Machine-learning estimates, not calculations

Crystal, Theory, Remark, Work of separation per unit area [J/m²]
YB2(10-10) (P6/mmm)/BN(0001) (P63/mmc), estimated r2SCAN+rVV10, this method failed a lab check: work of separation, 0.8
Hf3AlN(001) (Cmcm)/V2B3(010) (Cmcm), estimated r2SCAN+rVV10, -, 4.7
Pm-3m LuMg(110) on P4/mbm Hf3Ge2(110), estimated r2SCAN+rVV10, -, 3.4
CoGe2(111) (Cmce)/CuTe(001) (Pmmn), estimated r2SCAN+rVV10, -, 0.5
Nb3Si2(100) (P4/mbm)/RbDyO2(0001) (R-3m), estimated r2SCAN+rVV10, this method failed a lab check: work of separation, 0.4
I4/mmm Rb2HgO2(001) on Pm-3m Na3OCl(100), estimated r2SCAN+rVV10, -, 0.4
Ta2N(0001) (P-31m)/MgAu(110) (Pm-3m), estimated r2SCAN+rVV10, -, 3.2
Ti3InN(100) (Pm-3m)/InGaAs2(100) (P-4m2) [zincblende (110)], estimated r2SCAN+rVV10, this method failed a lab check: work of separation, 2.1
KMgF3(100) (Pm-3m)/CdF2(111) (Fm-3m), estimated r2SCAN+rVV10, -, 0.5
Fd-3m C(100) on Cmc21 SrBi2Ta2O9(100), estimated r2SCAN+rVV10, -, 3.9
Cr3C2(100) (Pnma)/Sc2Te3(001) (Fddd), estimated r2SCAN+rVV10, this method failed a lab check: work of separation, 1.7
BaTe(100) (Fm-3m)/SnO2(100) (P42/mnm), estimated r2SCAN+rVV10, -, 0.8
ZrRu(110) (Pm-3m)/MgB2(10-11) (P6/mmm), estimated r2SCAN+rVV10, -, 3.3
BaNiF6(11-20) (R-3m)/PtS(110) (P42/mmc), estimated r2SCAN+rVV10, -, 0.7
Al(111) (Fm-3m)/Cr(100) (Im-3m), estimated r2SCAN+rVV10, -, 3.4
Co(100) (Fm-3m)/Bi2MoO6(110) (Pca21), estimated r2SCAN+rVV10, this method failed a lab check: work of separation, 1.2
Li2O(111) (Fm-3m)/ZnTe(100) (F-43m), estimated r2SCAN+rVV10, -, 0.5
HfW2(110) (Fd-3m)/IrSb3(110) (Im-3), estimated r2SCAN+rVV10, this method failed a lab check: work of separation, 3.7
Ni3C(10-14) (R-3c)/MgSb2O6(001) (P42/mnm), estimated r2SCAN+rVV10, this method failed a lab check: work of separation, 2.9
YH2(111) (Fm-3m)/GaAsO4(0001) (P3121), estimated r2SCAN+rVV10, this method failed a lab check: work of separation, 2.1
Ta2Te3(20-1) (C2/m)/Nb2C(100) (Pnma), estimated r2SCAN+rVV10, -, 1.7
Ba3P14(010) (P21/c)/GaN(10-10) (P63mc), estimated r2SCAN+rVV10, -, 1
TmIn3(110) (Pm-3m)/NiSi(111) (Pnma), estimated r2SCAN+rVV10, -, 2.7
TiGe2(010) (Fddd)/Ba2Nb5O9(001) (P4/mmm), estimated r2SCAN+rVV10, -, 1.3